Surrogate-model predictions

[estimated r²SCAN] wurtzite GaN, interstitial zirconium (Zr_i) diffusion, 4+ charge state: migration barrier = 1.69 eV
[estimated HSE06] α-quartz SiO2, calcium-on-silicon substitution complexed with an arsenic-on-silicon substitution (remark: shallow levels aren't counted): (+/0) donor level above the valence band = 1.57 eV
[ML-HSE06] Ge [Fd-3m], Co migration by the interstitial mechanism, diamond-cubic, charge 0: migration barrier = 0.14 eV
[surrogate HSE06] monoclinic HfO2 [P2_1/c, no. 14], iron interstitial complexed with a vacant oxygen site: E_bind for (Va_O–Fe_i)^{2-} from Va_O^{-} + Fe_i^{-} (energy released on pairing) = 1.46 eV
[estimated HSE06] cubic In2O3, niobium-on-indium substitution complexed with indium on the oxygen site: E_bind for neutral defects (energy released on pairing) = 2.16 eV
[surrogate HSE06] alpha-Al2O3, vanadium interstitial complexed with the copper interstitial: E_bind for Fermi energy at the conduction band edge (energy released on pairing) = 1.1 eV
[surrogate HSE06] β-Si3N4, interstitial zinc (Zn_i) diffusion, 1+ charge state: migration barrier = 0.13 eV
[ML-predicted r²SCAN] monoclinic ZrO2, zirconium-vacancy-assisted migration of zirconium-site boron, 5- charge state: migration barrier = 2.16 eV
[ML-estimated HSE06] hexagonal La2O3 [P-3m1, no. 164], vacant oxygen site complexed with lanthanum on the oxygen site: E_bind for (La_O–Va_O)^{3-} from La_O^{-} + Va_O^{2-} (energy released on pairing) = 1.18 eV
[ML-HSE06] beta-Ga2O3, molybdenum-on-gallium substitution complexed with an arsenic-on-oxygen substitution (remark: shallow levels aren't counted): (2+/+) double donor level above the valence band = 2.08 eV
[surrogate HSE06] diamond cubic Si, sodium interstitial complexed with the lithium interstitial: E_bind for neutral defects (energy released on pairing) = 0 eV
[surrogate HSE06] zincblende BAs, interstitial vanadium diffusion, 3+ charge state: migration barrier = 2.37 eV